The numbers that follow are not calculations or measurements: all are machine-learned estimates of what the specified method would give. Some random noise has been added.

Going by ML-estimated r2SCAN meta-GGA, the interface segregation energy (referenced to the dopant inside the semiconductor, negative if the best interface site attracts it) for the Li_i defect in the interfacial region of NiGe/Si(110) (remark: an idealized interface) should be -0.9 eV.
The value we adopt for the ML-estimated r2SCAN meta-GGA dopant segregation energy of one Ni atom in an interstitial position at the Pd/Si(110) interface (remark: an idealized interface) is -1.7 eV.
The ML-estimated r2SCAN meta-GGA functional places the segregation energy (minimum dopant energy over interface sites minus its energy within the semiconductor) for a single H interstitial at the interface of Si(100) with an overlayer of ScZn (remark: an idealized interface) at about -1.2 eV.
We report the ML-estimated r2SCAN meta-GGA interface segregation energy (referenced to the dopant inside the semiconductor, negative if the best interface site attracts it) for the ScGe/Ge(100) heterointerface hosting a single Ag interstitial (remark: an idealized interface) as -1.07 eV.
The segregation energy obtained with ML-estimated r2SCAN meta-GGA for a single Li interstitial at the interface of a-TiO$_2$ on Si(100) (remark: an idealized interface; a learned potential made the glass) is -1.9 eV.
In the case of one Sn atom in place of a host Si atom in the interfacial region of ScRh (relaxed from COD 2310892)/SiGe(110) (remark: an idealized interface), the energy of segregation (dopant at the optimal interface site minus dopant in the semiconductor) from ML-estimated r2SCAN meta-GGA is -0.26 eV.
Applied to an interstitial Al atom at the junction of Ni$_3$Ge and Ge(100) (remark: an idealized interface), ML-estimated r2SCAN meta-GGA gives the dopant segregation energy as -2.8 eV.
Within ML-estimated r2SCAN meta-GGA, the bulk-to-interface segregation energy for an extra vanadium atom between lattice sites at the plane of contact between a-Zr$_{0.8}$Sc$_{0.2}$O$_{1.9}$ and Ge(100) (remark: an idealized interface; a learned potential made the glass) comes to -2.46 eV.
The predicted energy of segregation (dopant at the optimal interface site minus dopant in the semiconductor) for a single P atom replacing Si at the a-Y$_{0.6}$B$_{0.4}$O$_{1.5}$/Si(100) interface (remark: an idealized interface; a learned potential made the glass), using ML-estimated r2SCAN meta-GGA, is -0.9 eV.
For the bulk-to-interface transfer energy (dopant energy at the best interface site minus that in the semiconductor) for the Ga-on-Si substitution at the junction of a-Sc$_{0.6}$La$_{0.4}$O$_{1.5}$ and Si(100) (remark: an idealized interface; a learned potential made the glass), the ML-estimated r2SCAN meta-GGA value is -0.1 eV.
What does ML-estimated r2SCAN meta-GGA give for the segregation energy (dopant energy at the best interface site minus that inside the semiconductor) of C at an interstitial site placed at the TiC-on-Si(111) interface (remark: an idealized interface)? -3.2 eV.
With exchange and correlation described by ML-estimated r2SCAN meta-GGA, the segregation energy (dopant energy at the best interface site minus that inside the semiconductor) for one Te atom in place of a host Ge atom sitting between the NiSi$_2$ film and the Ge(100) surface (remark: an idealized interface) is about -2.0 eV.
